Formula, Theory, Remark, Ideal work of separation (W_sep) [J/m²]
cubic Cu(111)/tetragonal Bi2O2Se(101), ML-r2SCAN+rVV10, this method failed a lab check, 0.94
rhombohedral MoS2(0001)/hexagonal MoSe2(0001), ML-r2SCAN+rVV10, this method failed a lab check, 0.32
"orthorhombic Y4C5(110)/W(100) (Im-3m), lattice match 2", ML-r2SCAN+rVV10, this method failed a lab check, 3.53
cubic V(110)/hexagonal PrBr3(10-10), ML-r2SCAN+rVV10, this method failed a lab check, 0.81
"Fm-3m CaO(100) on I4/mmm WSi2(110), fit 4", ML-r2SCAN+rVV10, this method failed a lab check, 1.06
cubic Li2AgSb(110)/orthorhombic CaTiO3(001), ML-r2SCAN+rVV10, this method failed a lab check, 1.01
cubic VIr3(111)/orthorhombic Bi2TeO5(100), ML-r2SCAN+rVV10, this method failed a lab check, 1.58
"P-6m2 ZrTe(10-11) on C2/m As2Se3(001), fit 2", ML-r2SCAN+rVV10, this method failed a lab check, 2.23
P-4m2 Si3Ge(112) [diamond structure (110)] on Pm-3m K3OI(100), ML-r2SCAN+rVV10, this method failed a lab check, 1.60
trigonal La2O3(0001)/tetragonal CuInS2(110), ML-r2SCAN+rVV10, this method failed a lab check, 0.94
cubic PbS(100)/tetragonal Ba2ZnN2(110), ML-r2SCAN+rVV10, this method failed a lab check, 0.86
orthorhombic YF3(101)/orthorhombic SrH2(100), ML-r2SCAN+rVV10, this method failed a lab check, 1.09
Pnma CaSnO3(001) on R-3c NaNO3(10-11), ML-r2SCAN+rVV10, this method failed a lab check, 0.76
cubic AuZn(100)/tetragonal Sr4P2O(110), ML-r2SCAN+rVV10, this method failed a lab check, 1.38
F-43m CdTe(110) on P-3m1 Co2AlSi2(0001), ML-r2SCAN+rVV10, this method failed a lab check, 0.93
P42/mnm RuO2(100) on P4/nmm Ba2OTe(001), ML-r2SCAN+rVV10, this method failed a lab check, 0.78
orthorhombic SrHfO3(010)/cubic InAs(110), ML-r2SCAN+rVV10, this method failed a lab check, 0.70
trigonal CaI2(0001)/rhombohedral Bi2Te2S(0001), ML-r2SCAN+rVV10, this method failed a lab check, 0.20
monoclinic As2Te3(100)/orthorhombic Sr2Sn(101), ML-r2SCAN+rVV10, this method failed a lab check, 1.23
P21/c Ag2SiS3(10-1) on Pnma Sb2Se3(100), ML-r2SCAN+rVV10, this method failed a lab check, 0.31
orthorhombic Ta5B6(111)/cubic GaAs(110), ML-r2SCAN+rVV10, this method failed a lab check, 1.94
hexagonal Os(10-10)/cubic BaSnO3(100), ML-r2SCAN+rVV10, this method failed a lab check, 2.56
"Pm-3m NiAl(110) on P63/mmc Ru(0001), fit 2", ML-r2SCAN+rVV10, this method failed a lab check, 4.40
monoclinic Ni3Sn4(100)/cubic BaS(100), ML-r2SCAN+rVV10, this method failed a lab check, 1.18
hexagonal Mg(0001)/PtI(110) (F-43m), ML-r2SCAN+rVV10, this method failed a lab check, 1.43
tetragonal HgCdTe2(001) [zincblende (100)]/cubic Ag(111), ML-r2SCAN+rVV10, this method failed a lab check, 0.96
cubic NaF(100)/tetragonal MnPt(110), ML-r2SCAN+rVV10, this method failed a lab check, 0.69
cubic TiIr3(110)/cubic SrTiO3(110), ML-r2SCAN+rVV10, this method failed a lab check, 2.19
I41/a CaWO4(001) on F-43m BP(111)B, ML-r2SCAN+rVV10, this method failed a lab check, 1.02
cubic Pd3Sn(111)/tetragonal YPO4(100), ML-r2SCAN+rVV10, this method failed a lab check, 0.76
"F-43m BeTe(110) on Pbcn AlTaO4(010), fit 2", ML-r2SCAN+rVV10, this method failed a lab check, 0.59
trigonal MgI2(0001)/cubic YB6(110), ML-r2SCAN+rVV10, this method failed a lab check, 0.35